Machine-learning estimates, not calculations

## InGaZnO4 (P2/m), pair made of a manganese substitutional on gallium and an aluminum substitutional on indium, ordered alloy
ML-estimated HSE06 results
remark: shallow levels aren't counted
(+/0) donor level above the valence band: 1.16 eV